Estimates only: a machine-learned model predicted what each named method would give, and no value below is a calculation or measurement. Some random noise has been added.

ML-estimated r2SCAN | the Sb-on-Ge substitution at the ZrGe2/Ge(001) interface (remark: an idealized interface) | interfacial segregation energy | -1.1 eV
The short answer is that the ML-estimated r2SCAN segregation energy per dopant atom for a substitutional Be atom at the Si(111) face beneath a layer of Ni3Sb (relaxed from COD 1537947) (remark: an idealized interface) is about -1.75 eV.
For PdGa5 on Si(110) with the Na_i defect at the interface (remark: an idealized interface), the ML-estimated r2SCAN segregation energy (energy change on moving the dopant from inside the semiconductor to its most stable interface site) is about -1.6 eV.
For one B atom in an interstitial position at the plane of contact between amorphous Ga2O3 and Ge(001) (remark: an idealized interface; a learned potential made the glass), the ML-estimated r2SCAN energy of segregation (dopant at the optimal interface site minus dopant in the semiconductor) is -5.36 eV.
Going by ML-estimated r2SCAN, the segregation energy for one S atom in place of a host Si atom sitting between the amorphous Al2Mg2O5 film and the Si(001) surface (remark: an idealized interface; a learned potential made the glass) should be -0.9 eV.
Question: For one N atom in place of a host Si atom at the boundary between Si(110) and a film of PtTe2 (remark: an idealized interface), what is the solute segregation energy (energy with the dopant at its preferred interface site less that with it in the semiconductor) in ML-estimated r2SCAN? Answer: -1.7 eV.
For a single S atom replacing Ge where ScPd (relaxed from COD 1523179) meets Ge(001) (remark: an idealized interface), we find the ML-estimated r2SCAN best-site segregation energy (interface minus semiconductor interior) to be -3.5 eV.
For Ge at a site normally held by Si placed at the K (bcc)-on-Si(111) interface (remark: an idealized interface), the interfacial segregation energy at the ML-estimated r2SCAN level of theory is -0.4 eV.
We report the ML-estimated r2SCAN minimum segregation energy (interface minus semiconductor interior, at the most favourable site) for an extra Na atom between lattice sites at the interface between W (bcc) and Si(110) (remark: an idealized interface) as about -1.5 eV.
If ML-estimated r2SCAN is used for Mg on a host lattice site at the Ge(110) face beneath a layer of Ti5Si3 (Mn5Si3 type) (remark: an idealized interface), the resulting segregation energy (negative when the best interface site is more stable than a site inside the semiconductor) is about -2.2 eV.
The segregation energy (best interface site versus semiconductor bulk, negative values favour pile-up) obtained with ML-estimated r2SCAN for one N atom in place of a host Ge atom at the interface between WSi2 (MoSi2 type) and Ge(110) (remark: an idealized interface) is -2.55 eV.
Estimated minimum segregation energy (interface minus semiconductor interior, at the most favourable site) for a substitutional Sb atom sitting between the Pt2Si (ThH2 type) film and the SiGe(001) surface (remark: an idealized interface) (ML-estimated r2SCAN): 0.0 eV.
